Mg2InTaO6 [P21/c], at 300 K / ML-r²SCAN / κL (isotopically pure) 3.9 W m⁻¹ K⁻¹
tetragonal Cu₂NaHfGe₄ [No. 84] / ML-r²SCAN / formation energy per atom -0.16 eV atom⁻¹
cubic PtNi₄Sc [No. 216] / ML-r²SCAN / shear modulus 94 GPa
rhombohedral Mg₃As₂O₈ [No. 166] / ML-r²SCAN, quasi-harmonic to first order / direction-averaged linear expansion coefficient αL(300 K) computed with the r2SCAN functional 9.6 ppm/°C
cubic RhEu₂H₆(210) surface [No. 225] / ML-r²SCAN / WF 2.36 eV
Cu2GaAlO4 [P-3m1], Si on Ga's site / ML-DD-RSH-CAM (remark: further charges may be stable) / (0/+) thermodynamic transition level above the valence band edge 3.63 eV
tetragonal Ag₄Se [No. 114] / ML-r²SCAN / orientation-averaged linear expansion coefficient α(300 K) 22.4 ppm/°C
FeGeAs2 [I-42d], Ge on As's site / ML-DD-RSH-CAM (remark: further charges may be stable) / (-/0) thermodynamic transition level above the valence band edge 0.45 eV
amorphous Si76Sc24 oxynitride with 18% N / ML-r²SCAN (remark: a learned potential made the glass) / formation energy E_f -2.69 eV atom⁻¹
In₀.₇₅Ga₀.₂₅As₀.₇₅Sb₀.₂₅/Ga₀.₁₈₇₅In₀.₈₁₂₅As grown on InP₀.₆₂₅Sb₀.₃₇₅(001) / ML-HSE06 + spin-orbit coupling (remark: this method failed a lab check) / valence band lineup (In₀.₇₅Ga₀.₂₅As₀.₇₅Sb₀.₂₅ measured from In₀.₈₁₂₅Ga₀.₁₈₇₅As) 0.15 eV
BeO(101̄0)/InP(110) junction / ML-r²SCAN+rVV10 (remark: this method failed a lab check) / interface separation energy 0.46 J m-2
monoclinic Sc₅O₅N [No. 12] / ML-PBEsol / resistivity ρ at 300 K 16.6 uOhm cm